Surrogate-model predictions

| Compound | System | Method | Stabilization energy of the pair in K_i(+1) + Ni_i(+2) → K_i–Ni_i(+3) [eV] |
|---|---|---|---|
| wurtzite ZnO | Ni interstitial and interstitial K on neighbouring sites | ML-predicted HSE06 | -0.87 |